Formula & Symmetry & Case & Method & Remark & Result \\
\hline
KLiScF$_5$ & C2/c & - & ML-r2SCAN+rVV10 & - & conduction-band effective mass 5.7 m0 \\
CuGa$_3$P$_2$S$_2$ & P-4m2 & - & ML-r2SCAN+rVV10 & - & shear modulus μ 46.6 GPa \\
Fd-3m C(110) on I4/mmm Tb2O2Te(102), fit 2 & - & - & ML-r2SCAN+rVV10 with HSE06 band edges & 4f levels left out & VBM of C relative to Tb$_2$O$_2$Te -1.06 eV \\
amorphous Te$_{59}$S$_{26}$Ge$_{15}$ & - & - & ML-r2SCAN with HSE06's shift & a learned potential made the glass; this method failed a lab check & predicted Tauc gap 0.76 eV \\
film of a-Si$_{0.9}$Mg$_{0.1}$O$_{1.9}$ on SiGe & - & - & ML-r2SCAN with hybrid band edges & a learned potential made the glass; this method failed a lab check & conduction band discontinuity (Si$_{0.9}$Mg$_{0.1}$O$_{1.9}$ relative to SiGe) 3.44 eV \\
CrOCl (2L) & - & - & ML-r2SCAN+rVV10 & this method failed a lab check & ideal work of separation 0.238 J m-2 \\
Ta$_2$V$_4$AgO$_{14}$ & P2/m & - & ML-DFT-r2SCAN & - & total (electronic + ionic) dielectric constant 21.9 \\
Ti$_3$BiTe & P2$_1$/m & Bi–Te antisite pair, charge: 0 & ML-DFT-r2SCAN & - & close anti-site pair energy 0.25 eV \\
V$_2$MoMn$_3$ & P4/mmm & - & ML-DFT-r2SCAN & - & predicted band gap 0.00 eV \\
MgAl2C2 & P-3m1 & Nd on Al's site, in the growth that favours it most & ML-r2SCAN with HSE06 band edges & further charges may be stable & formation energy with the Fermi level at midgap 2.94 eV \\
Sn$_3$O$_4$F$_4$ & P-1 & O-on-Sn antisite, Δμ at the growth limit of lowest defect ΔH$_f$ & ML-r2SCAN+rVV10 with HSE06 band edges & further charges may be stable & formation energy with the Fermi level at midgap 6.66 eV \\
Ac$_3$La$_3$Pd$_2$N$_2$ & C2/m & (10-1) face & ML-DFT-r2SCAN & - & workfunction 2.56 eV \\
RbLiGd$_2$S$_4$ & Cmcm & - & ML-DFT-HSE06 & - & electronic dielectric constant 4.69 \\
ZrB$_2$/Si(110) Schottky contact, with segregated Au & - & - & ML-r2SCAN with HSE06 band edges & this method failed a lab check & n-type Schottky barrier 0.52 eV \\
amorphous Si56Ge10Pb34 & - & - & ML-DFT-r2SCAN & a learned potential made the glass & static k value 21.0 \\
Sr$_2$ScRhO$_5$ & Cmc2$_1$ & - & ML-DFT-PBEsol & - & formation enthalpy -2.50 eV/atom \\
amorphous B$_2$O$_3$-HfO$_2$ (molar ratio 33.3:66.7) & - & - & ML-r2SCAN+rVV10 & a learned potential made the glass & Young's modulus 98 GPa \\
Fe$_{82}$B$_{12}$Si$_6$ glass & - & - & ML-DFT-r2SCAN & a learned potential made the glass & ΔE$_{form}$ 0.03 eV/atom \\
Ca4IrPO & I4mm & at 300 K & ML-DFT-r2SCAN & - & isotope-pure lattice thermal conductivity (LTC) 2.35 W/m-K \\
La$_2$O$_2$(SiN$_2$) & R-3m & - & ML-DFT-r2SCAN & - & predicted band gap 2.37 eV \\
hexagonal Li$_3$As(0001)/α-BaCu$_2$Se$_2$(001) interface & - & - & ML-r2SCAN+rVV10 & this method failed a lab check & work of separation W$_{sep}$ 1.23 J m-2 \\
Yb/Cd$_2$SeTe(110) Schottky contact & - & - & ML-DFT-r2SCAN & - & interface energy -3.66 J m-2 \\
TbY$_3$HfThN$_6$ & Pmm2 & (010) face & ML-DFT-r2SCAN & - & workfunction 1.77 eV \\
LiRh$_2$Si & Fm-3m & (110) face & ML-DFT-r2SCAN & - & workfunction 4.11 eV \\